These calculated values have been blurred a little, so none is exact

At the approximate HSE06 level, the Cl_S-V_S complex in bulk 2H-WS2 shows a complex binding energy for total charge +1 of -0.16 eV.